Estimates, from a fitted model

# ML-estimated band gap [eV]; ML-estimated volume modulus [GPa]; ML-estimated Young modulus [GPa]; ML-estimated volume per atom [Å³]; ML-estimated Debye temperature θ_D [K]
Li2Se2Pt 1.27 46.1 43 18.56 210
LiV0.9P0.1CuO4 2.27 89 120 10.43 500
Y12BS8Br2N7 2.64 81 100 19.77 340
Ru5C19Se19 (P-1) 2.02 11.7 17 23.2 150
hexagonal NdK3S2.1O0.9 (P6_3/m, No. 176) 3.10 32.0 40 26.9 250
Re0.99W0.01SSe 1.38 102 150 18.56 310
barium iron oxide (Ba3Fe2O7) 0.77 98 110 14.88 330
aluminum iron sulfide (Al2FeS4) 1.93 59 78 19.05 370
barium lanthanum praseodymium telluride (BaLaPrTe4) 1.40 37.7 50 36.6 170
PbFe0.5As1.5Se4 0.95 30.3 35 25.4 170
Ho3CoIn0.15Ga0.85S7 1.58 73 90 20.3 290
sodium silver sulfide (NaAgS4) 2.19 25.8 27 22.1 210
rubidium molybdenum vanadium chloride (RbMo3VCl11) 2.01 17.0 22 25.3 170
Na2Cd3(GeS4)2 2.87 32.7 38 24.1 230
Er2MgS4 3.25 73 68 23.9 280
K2CuGeSe4 1.73 22.5 29 27.6 190
ZrCd3Se2I6 2.09 19.5 26 34.3 130
KTb3P2S10 2.90 41.4 55 23.1 270
Cd0.81Nb0.19Se2 1.51 36.3 41 25.9 190
In2Ag2TeSe3 1.12 41.7 37 28.6 160
rhombohedral TeAsPSe2 (R3m, No. 160) 1.16 29.1 33 25.8 180
orthorhombic barium manganese sulfide (BaMnS2) (Cmcm, No. 63) 2.54 47.2 59 25.5 250
InHg4As1.31Br4.69 2.20 22.0 24 30.1 120
rubidium sodium iron chloride (Rb2NaFeCl6) 2.20 22.5 27 26.3 210